At the ML-r2SCAN meta-GGA level, tetragonal Ba₄Sc₃O₁₀ (I4/mmm, No. 139) shows a second-order elastic constant C44 of 40.4 GPa.
At the ML-r2SCAN meta-GGA level, tetragonal Be₄CuF₅ (I4/m, No. 87) shows a second-order elastic constant C44 of 12.8 GPa.
According to ML-r2SCAN meta-GGA, monoclinic Rb₂Br₄O₁₁ (C2/m, No. 12) has a second-order elastic constant C44 of 10.5 GPa.
According to ML-r2SCAN meta-GGA, orthorhombic HfGe (Cmcm, No. 63) has a second-order elastic constant C44 of 65.1 GPa.